Estimates only: a machine-learned model predicted what each named method would give, and no value below is a calculation or measurement. Some random noise has been added.

Density functional theory with ML-HSE06 puts the defect-pair binding energy for a complex of W at a site normally held by Ge and Cu substituting for Si at nearest-neighbour separation in SiGe, ordered as zinc blende (the real alloy is random) (remark: all defects neutral) at about 0.73 eV.
With the ML-HSE06 functional, the interstitial trapping energy for one Mn atom in an interstitial position trapped by a vacant site bordered by one S in substitutional positions in Ge (remark: all defects neutral) works out to 3.5 eV.
Entry for the As-on-Ge substitution adjacent to interstitial Mo in germanium (remark: all defects neutral): ML-HSE06 defect-defect binding energy = 0.37 eV.
We consider an interstitial Ni atom attached to the dopant-decorated vacancy Al4V in Ge (Fd-3m), for which the ML-HSE06 trapping energy (energy released when the neutral cluster binds one more neutral interstitial) is 1.61 eV.
